Estimates, from a fitted model

# ML-estimated hardness [GPa]; ML-estimated bulk modulus K [GPa]
AuBiLa2S5 is 2.0, 64
BiMg (P6_3/mmc, #194) is 1.0, 34.8
P17Tm2 is 5.8, 55
Ba2Br is 0.72, 19.7
Bi2Cu3O18Si6 is 7.5, 75
BePd2Sc2Tl4 is 3.1, 86
Hf0.3W0.7C is 19, 345
Ag0.94Ge0.06 is 2.3, 101